| compound | symmetry | case | theory | remark | result |
|---|---|---|---|---|---|
| Bi₃NbO₇ | P1̄ | As-for-O substitution (AsO) | ML-DFT-HSE06 | further charges may be stable | (1-/0) acceptor level above the valence band 1.79 eV |
| Cs₂RbIn₆ | P4/mmm | - | ML-DFT-r2SCAN | - | shear modulus G 7.8 GPa |
| IrGe contact on β-Ga₂O₃(100) | - | - | ML-DFT-r2SCAN | - | interfacial energy 1.68 J m⁻² |
| ZrBeSnF9 | P1 | at 300 K | ML-DFT-r2SCAN | - | isotopically pure lattice thermal conductivity 0.89 W/m·K |
| C₈H₁₄N₂O₉Sr | C2/c | (110) surface, from the bulk band edges | ML-DFT-HSE06 | - | ionization energy 7.19 eV |
| Al₄VZnAu₂ | R3̄m | - | ML-DFT-r2SCAN | - | shear modulus G 55 GPa |
| Rb₂PtCl₆(111) grown on rhombohedral Al₂O₃(112̄3), fit 2 | - | - | ML-r2SCAN+rVV10 | this method failed a lab check | ideal work of separation 0.51 J m⁻² |
| Cd₂InO₂(BO₃) | Pbam | - | ML-DFT-r2SCAN | - | static εr 10.9 |